Output of a DFT surrogate.

Fm-3m NaI(100) on Pca21 HfO2(100); ML-r2SCAN+rVV10 (remark: this method failed a lab check); work of interfacial separation: 0.5 J m⁻²
CaSiSnAs3 (P2_12_12), (011) surface plane; ML-r²SCAN; r²SCAN ΔE_ads(N): 0.3 eV
amorphous In3Se39Te58; ML-r²SCAN (remark: a learned potential made the glass); low-frequency dielectric constant: 28
Pd5SnGe (P4/mmm); ML-r²SCAN; intraband plasma frequency: 3.6 eV
Pd15AgHg4 (P4/mmm); ML-r²SCAN; ΔE_f: -0.1 eV atom⁻¹
Li2UWO7 (R3), at 300 K; ML-r²SCAN; k_L (no isotope scattering): 4 W/m-K
melt-quenched amorphous B34.6Sr5.5Al3.2Si2.3O30N24.5; ML-r2SCAN+rVV10 (remark: a learned potential made the glass); tensile modulus: 74 GPa
a-Al2O3/crystalline Zr3W interface; ML-r²SCAN (remark: a learned potential made the glass; this method failed a lab check); effective metal work function: 3.6 eV
Co8O2(TeO6)(AsO4)2 (Cmce); ML-r2SCAN+U; ΔE_f: -1.3 eV atom⁻¹
TaRuP (F-43m), Ru vacancy defect; ML-HSE (remark: further charges may be stable); donor level (+1/0) above E_v: 1.1 eV
Fd-3m ZrW2(111) on P63/m LaBr3(10-11); ML-r2SCAN+rVV10 (remark: this method failed a lab check); work of interfacial separation: 1.2 J m⁻²
CaV5O7 (P2_1/c); ML-r2SCAN+U; rigidity modulus: 88 GPa